Machine-learning estimates for possibly hypothetical materials

We ran ML-r2SCAN meta-GGA on orthorhombic CS₂Sc₄ (space group Cmmm) and found that its K is 95 GPa. We ran ML-r2SCAN meta-GGA on tetragonal Pd₄Sn₄Zr₃ (space group I-42m) and found that its K is 120 GPa. When orthorhombic HfSb₂Sc (space group Imm2) is calculated with ML-r2SCAN meta-GGA, the K is 84 GPa. We ran ML-r2SCAN meta-GGA on rhombohedral Fe₅Ir₃Rh₂Zr₅ (space group R-3m) and found that its K is 187 GPa. When triclinic As₆Ni₂O₂₄Ti₃W (space group P1) is calculated with ML-r²SCAN+U, the K is 110 GPa. When Mn2Fe2Ni2CuIn (space group P-4m2) is calculated with ML-r2SCAN meta-GGA, the K is 137 GPa. We ran ML-r2SCAN meta-GGA on orthorhombic CaScSn₃ (space group Cmcm) and found that its K is 51 GPa. We ran ML-r2SCAN meta-GGA on triclinic BiCoTi₂ (space group P1) and found that its K is 92 GPa.